At the ML-DFT-r2SCAN level, the (112) surface of V7In in I4/mmm shows a work function φ of 3.92 eV.

At the ML-DFT-r2SCAN level, YAu<sub>2</sub>Si(110) in Cmcm, No. 63 shows a work function φ of 3.72 eV.

According to ML-r2SCAN+rVV10, La<sub>5</sub>RuSn<sub>2</sub>(011) in Pbam, No. 55 has a work function φ of 2.89 eV.

According to ML-DFT-r2SCAN, HfMoTc(101) in Imma, No. 74 has a work function φ of 3.15 eV.

At the ML-DFT-r2SCAN level, Sc<sub>10</sub>Co<sub>8</sub>NiPd(101) in Cmcm, No. 63 shows a work function φ of 3.49 eV.

At the ML-r2SCAN+rVV10 level, Ru<sub>2</sub>GaSn(10-11) in P6<sub>3</sub>/mmc, No. 194 shows a work function φ of 4.62 eV.

At the ML-r2SCAN+rVV10 level, Ti<sub>3</sub>NiY<sub>2</sub>(10-11) in P-3m1, No. 164 shows a work function φ of 3.13 eV.

At the ML-DFT-r2SCAN level, the (010) surface of FeRu7 in Immm shows a work function φ of 4.76 eV.